At the ML-HSE level, ErHTe (P6̄m2) (remark: 4f levels left out) shows a predicted band gap of 1.97 eV.
At the ML-HSE level, SnAs₂O₅ (C2/c) shows a predicted band gap of 3.90 eV.
According to ML-HSE, RbAgS (Cmcm) has a predicted band gap of 3.05 eV.
At the ML-HSE level, ZnV6S8 (R-3) shows a predicted band gap of 0.26 eV.
At the ML-HSE level, CaGaTaO₅ (C2/c) shows a predicted band gap of 5.34 eV.
At the ML-HSE level, Y₃ScAg₂ (P4/mmm) shows a predicted band gap of 0.00 eV.
At the ML-HSE level, In₃Te₄C (Pnna) shows a predicted band gap of 0.21 eV.
According to ML-HSE, BiBrF₂ (Cmcm) has a predicted band gap of 3.90 eV.
According to ML-HSE, LiCdAsSe₄ (I4̄) has a predicted band gap of 2.13 eV.
At the ML-HSE level, TlGeVCl₆ (Imm2) shows a predicted band gap of 2.16 eV.
At the ML-HSE level, Fr₂NaCeBr₆ (Fm3̄m) shows a predicted band gap of 4.59 eV.
At the ML-HSE level, SrCaU₂O₈ (R3̄m) shows a predicted band gap of 3.62 eV.
According to ML-HSE, TlGaSi₇S₁₂ (P1) has a predicted band gap of 3.35 eV.
According to ML-HSEsol, Sc₂MgO₄ (Fd3̄m) has a predicted band gap of 5.76 eV.
At the ML-DD-r2SCANH with spin-orbit coupling level, Ca₂ZnCd₇Se₁₀ (Pbam) shows a predicted band gap of 2.14 eV.
At the ML-GW (G0W0 from r2SCAN) level, InGa3Se6 (P-3) shows a predicted band gap of 2.02 eV.